Machine-learning estimates, not calculations

monoclinic HfO2 [P21/c], Br on O's site next to interstitial N / ML-estimated HSE06 (remark: shallow levels aren't counted) / transition level above valence band (+3/+2): 1.71 eV
alpha-quartz SiO2 [P3221], complex of an extra, interstitial nitrogen atom and a Na_i interstitial / ML-predicted HSE06 (remark: shallow levels aren't counted) / E(+2/+1) − E_VBM: 1.07 eV
4H-SiC, Be on the Si sublattice in the first coordination shell of an extra Ni atom between lattice sites / ML-predicted HSE06 (remark: shallow levels aren't counted) / ε(+1/0) − E_V: 0.03 eV